Surrogate-model predictions for real and hypothetical materials (not calculations):

We ran ML-r²SCAN on MgZn$_{2}$S$_{3}$ (Cc, monoclinic) and found that its modulus of elasticity in tension is 77 GPa.
When La$_{9}$Fe$_{5}$Si$_{7}$Au$_{3}$C$_{3}$ (P3m1, trigonal) is calculated with ML-r²SCAN, the Debye-averaged speed of sound is 2.72 km/s.
We ran ML-HSE06 on Cd$_{2}$OTe (I$\bar{4}$2d, tetragonal) and found that its estimated E$_{g}$ (direct) is 0.56 eV.
When the Be vacancy in BaBeGe$_{2}$P$_{3}$ (Cc, monoclinic) (optimal growth conditions for forming the defect) is calculated with ML-r2SCAN with HSE06 band edges (remark: further charges may be stable), the formation energy at the VBM for charge state -1 is 2.12 eV.
When LiCrTe2 (Fd-3m) is calculated with ML-r2SCAN+rVV10, the FM stabilisation energy against the most favourable competing order is 23 meV per magnetic atom.
When the Cu vacancy in Cu$_{2}$HgAsS$_{4}$ (Pmn2$_{1}$, orthorhombic) is calculated with ML-DD-RSH-CAM (remark: further charges may be stable), the (0/-1) thermodynamic transition level below the conduction band edge is 1.04 eV.
We ran ML-r2SCAN with HSE06 band edges on the ZrCu$_{5}$–Ge(111) interface (remark: this method failed a lab check) and found that its barrier height Φ$_{Bp}$ is 0.21 eV.
We ran ML-r²SCAN on LaAu$_{2}$ (Imma, orthorhombic) and found that its vibrational free energy F$_{vib}$ at T = 100 K is 2.3 meV per atom.
We ran ML-r2SCAN+rVV10 on Zn5As2S10 (C2) and found that its E$_{coh}$ (SOC) is 3.15 eV per atom.
We ran ML-r2SCAN+rVV10 on MnAl$_{4}$Bi$_{2}$ (Cmmm, orthorhombic) and found that its elastic constant C$_{13}$ is 36 GPa.
When Ge$_{6}$BSbMo$_{3}$O$_{24}$ (Imm2, orthorhombic) is calculated with ML-r²SCAN, the average LO phonon energy is 67.2 meV.
We ran ML-r²SCAN on Ba$_{3}$SrZn$_{2}$Se$_{3}$SF$_{4}$ (Cmcm, orthorhombic) and found that its vibrational free energy F$_{vib}$ at T = 1000 K is -415 meV per atom.
When Sb2TeSe2 (C2/m) is calculated with ML-r2SCAN+rVV10 shifted to the HSE06 gap, the direct absorption onset at α = 10 μm⁻¹ is 1.46 eV.
We ran ML-r²SCAN on Mg$_{4}$Ti$_{3}$Sn$_{3}$O$_{16}$ (C2/m, monoclinic) and found that its IR intensity of the most intense mode is 3468 km/mol.
When Ca$_{7}$Ti$_{7}$Fe$_{33}$Si$_{31}$ (P4/mmm, tetragonal) is calculated with ML-r²SCAN, the slope of ln(magnetic moment) vs. ln(volume) is 1.96.
We ran ML-r2SCAN+rVV10 shifted to the HSE06 gap on C9H17NO3 (P-1) and found that its birefringence at 589 nm is 0.086.
When CsTlP$_{3}$I$_{2}$O$_{14}$ (Cc, monoclinic) is calculated with ML-HSE06, the estimated smallest same-k valence-to-conduction gap with SOC is 1.73 eV.
When Se2IBr (C2/c) is calculated with ML-r2SCAN+rVV10, the spacing of the two lowest CBs is 0.18 eV.
When CaHf3Zr2Zn3N3 (Cm) is calculated with ML-r²SCAN, the reflectance at a wavelength of 450 nm is 47.9 %.
We ran ML-r²SCAN on IrAsS (Pca2$_{1}$, orthorhombic) and found that its electron mass parallel to the c-axis is 0.46 m_0.
We ran ML-r2SCAN+rVV10 and r2SCAN on ordered Al$_{1.5}$In$_{1.5}$As$_{2}$PS$_{12}$ (P2$_{1}$2$_{1}$2$_{1}$, orthorhombic) and found that its electron Fröhlich coupling constant is 2.44.
We ran ML-r2SCAN+rVV10 on Ba$_{3}$OTe$_{2}$ (Pnma, orthorhombic) and found that its estimated E$_{g}$ (direct) is 2.12 eV.
We ran ML-r2SCAN+rVV10 on Cs2PbCl2F4 (P1) and found that its formation energy with SOC is -2.32 eV per atom.
We ran ML-r2SCAN+U shifted to the HSE06 gap on TiNbScO6 (P-31c) and found that its direct contribution to the absorption coefficient at 589 nm is 0.0 per μm.